Surrogate-model predictions

formula; functional; remark; result
Sr(001) on K-ended KMgF3(001) (cubic perovskite structure); ML-estimated r2SCAN+rVV10; this method failed a lab check: a work of adhesion's change between two substrates; interfacial cleavage energy 0.2 J/m^2
P-3m1 Er2O2Se(0001) deposited on R-3c CaCO3(0001); ML-estimated r2SCAN+rVV10; -; work of separation (WoS) 0.8 J/m^2
P42/nmc ZrO2(101) on I41/amd LuVO4(100); ML-estimated r2SCAN+rVV10; -; work of separation (WoS) 1.4 J/m^2
R-3m MoB2(10-11) deposited on Cmcm TaB(010); ML-estimated r2SCAN+rVV10; -; work of separation (WoS) 5.2 J/m^2